A fitted model's guesses for possibly hypothetical materials:

| Crystal | Symmetry | System | Functional | Remark | Result |
|---|---|---|---|---|---|
| tetragonal Nb₅Se₄ | I4/m, tetragonal | - | ML-r2SCAN meta-GGA | - | modulus of rigidity 54 GPa |
| orthorhombic Ba₂CeF₇ | Immm, orthorhombic | (031) surface | ML-r2SCAN meta-GGA | - | ionization energy 3.71 eV |
| amorphous Al77Se23 oxide | - | - | an ML model of a learned potential | - | mass density 3.26 g/cc |
| R-3m KTbS₂(10-14) with a Fm-3m TiC(100) overlayer | - | - | ML-r²SCAN+rVV10 | this method failed a lab check | work of separation (WoS) 0.72 J/m2 |
| amorphous Si75B25 oxynitride with 49% N | - | - | ML-r²SCAN with HSE06's shift | a learned potential made the glass; this method failed a lab check | estimated optical band gap E_g from the Tauc plot 5.07 eV |
| monoclinic B₁₀H₁₀ClNO₃ | P2₁, monoclinic | - | ML-r²SCAN+rVV10 | - | effective mass of holes 11.2 m0 |
| a-Co0.5B0.13P0.37 | - | - | ML-r2SCAN meta-GGA | a learned potential made the glass | mass density 6.37 g/cc |
| monoclinic Nb₂Al₆Zn₂FeCoTe₂ | Cm, monoclinic | - | ML-r2SCAN meta-GGA | - | modulus of rigidity 44.0 GPa |
| amorphous FeAlSi (atomic ratio Fe:Al:Si = 65:20:15) | - | - | ML-r2SCAN meta-GGA | a learned potential made the glass | formation energy per atom -0.10 eV atom⁻¹ |
| fcc elemental gallium | - | isolated Al solute atom | ML-r2SCAN meta-GGA | - | solution energy referenced to the solute's elemental chemical potential 0.20 eV |
| monoclinic Y₅S₂O₁₂ | C2, monoclinic | yttrium diffusing interstitially, ion charge: 3, path: the easiest | ML-r²SCAN+U on a learned potential's paths | - | diffusion barrier 2.20 eV |
| orthorhombic Ba₂LaGaO₅ | Imma, orthorhombic | (141) surface | an ML model of the study of adsorption in HSE06 (starting from r²SCAN+rVV10's structures) | - | HSE06 adsorption energy of CO -0.79 eV |